{"formula": "bilayer of Ru₃S₄Cl", "xc": "ML-r²SCAN+rVV10", "remark": "this method failed a lab check", "interlayer separation energy [J/m²]": 0.417}
{"formula": "bilayer PdTeI", "xc": "ML-r²SCAN+rVV10", "remark": "this method failed a lab check", "interlayer separation energy [J/m²]": 0.364}
{"formula": "bilayer of Zr₅P₂Te₄", "xc": "ML-r²SCAN+rVV10", "remark": "this method failed a lab check", "interlayer separation energy [J/m²]": 0.381}
{"formula": "bilayer of PdPt₂", "xc": "ML-r²SCAN+rVV10", "remark": "this method failed a lab check", "interlayer separation energy [J/m²]": 0.477}
{"formula": "bilayer Mn2WTe2", "xc": "ML-r²SCAN+rVV10", "remark": "this method failed a lab check", "interlayer separation energy [J/m²]": 0.357}
{"formula": "bilayer of PSe₂", "xc": "ML-r²SCAN+rVV10", "remark": "this method failed a lab check", "interlayer separation energy [J/m²]": 0.276}
{"formula": "bilayer of CoGaSe₄", "xc": "ML-r²SCAN+rVV10", "remark": "this method failed a lab check", "interlayer separation energy [J/m²]": 0.420}
{"formula": "bilayer P2O3", "xc": "ML-r²SCAN+rVV10", "remark": "this method failed a lab check", "interlayer separation energy [J/m²]": 0.211}
{"formula": "bilayer of TaTe₂", "xc": "ML-r²SCAN+rVV10", "remark": "this method failed a lab check", "interlayer separation energy [J/m²]": 0.413}
{"formula": "bilayer of TaFe₂Te₂", "xc": "ML-r²SCAN+rVV10", "remark": "this method failed a lab check", "interlayer separation energy [J/m²]": 0.370}
{"formula": "bilayer of RbF(H₂Te)₂", "xc": "ML-r²SCAN+rVV10", "remark": "this method failed a lab check", "interlayer separation energy [J/m²]": 0.327}
{"formula": "bilayer of NbZrTe₃", "xc": "ML-r²SCAN+rVV10", "remark": "this method failed a lab check", "interlayer separation energy [J/m²]": 0.362}
{"formula": "bilayer of TaTe₄I", "xc": "ML-r²SCAN+rVV10", "remark": "this method failed a lab check", "interlayer separation energy [J/m²]": 0.289}
{"formula": "bilayer of ZnTl₂S₄", "xc": "ML-r²SCAN+rVV10", "remark": "this method failed a lab check", "interlayer separation energy [J/m²]": 0.380}
{"formula": "bilayer MnBi2Se4", "xc": "ML-r²SCAN+rVV10", "remark": "this method failed a lab check", "interlayer separation energy [J/m²]": 0.296}
{"formula": "bilayer In2Se5 (group 15)", "xc": "ML-r²SCAN+rVV10", "remark": "this method failed a lab check", "interlayer separation energy [J/m²]": 0.317}
{"formula": "bilayer of Ta₂NiS₆", "xc": "ML-r²SCAN+rVV10", "remark": "this method failed a lab check", "interlayer separation energy [J/m²]": 0.328}
{"formula": "bilayer of CrTe₂", "xc": "ML-r²SCAN+rVV10", "remark": "this method failed a lab check", "interlayer separation energy [J/m²]": 0.509}
{"formula": "bilayer of Nb₂AgTe₄", "xc": "ML-r²SCAN+rVV10", "remark": "this method failed a lab check", "interlayer separation energy [J/m²]": 0.449}
{"formula": "bilayer of IrSe", "xc": "ML-r²SCAN+rVV10", "remark": "this method failed a lab check", "interlayer separation energy [J/m²]": 0.503}
{"formula": "bilayer of TiNbS₄", "xc": "ML-r²SCAN+rVV10", "remark": "this method failed a lab check", "interlayer separation energy [J/m²]": 0.349}
{"formula": "bilayer of ZnPSe₃", "xc": "ML-r²SCAN+rVV10", "remark": "this method failed a lab check", "interlayer separation energy [J/m²]": 0.260}
{"formula": "bilayer LuI(OLi)2 (group 62)", "xc": "ML-r²SCAN+rVV10", "remark": "this method failed a lab check", "interlayer separation energy [J/m²]": 0.327}
{"formula": "bilayer of PdSO₃", "xc": "ML-r²SCAN+rVV10", "remark": "this method failed a lab check", "interlayer separation energy [J/m²]": 0.309}